Values estimated by a neural network for real and hypothetical materials:

Q: What does ML-r2SCAN+rVV10 give for the (001) surface of La3MoS6 in P21/c?
A: The ionization energy is 4.73 eV.

Q: What does ML-r2SCAN+rVV10 give for Cu(111) on Y2SiO5(−111) (X2 oxyorthosilicate structure) (remark: this method failed a lab check)?
A: The work of separation is 0.99 J/m².

Task: estimate the ML-r2SCAN+rVV10 with HSE06 band edges result for Fm3̄m HoN(100) covered by I4̄2m Zr₃GeO₈(001) (remark: 4f levels left out).
Answer: valence offset (film less substrate) -3.07 eV

Task: estimate the ML-r2SCAN+rVV10 result for melt-quenched amorphous Sb₄₅Si₂₉Te₂₆ (remark: a learned potential made the glass).
Answer: formation energy 0.11 eV/atom

Task: estimate the ML-r2SCAN meta-GGA result for Ba4Al3Sb2O6 in P21/c.
Answer: shear modulus 29.8 GPa

Task: estimate the ML-r2SCAN meta-GGA result for Pd in dilute solid solution in hexagonal Zr (zirconium) in No. 191.
Answer: heat of solution from its element -0.56 eV

Task: estimate the ML-r2SCAN+rVV10 result for melt-quenched amorphous Ga₁₇In₉Te₇₄ (remark: a learned potential made the glass).
Answer: density 5.56 g/cm³

Q: What does ML-HSE06 hybrid DFT give for tetragonal Ca₄As₂S in No. 122?
A: The predicted band gap is 2.28 eV.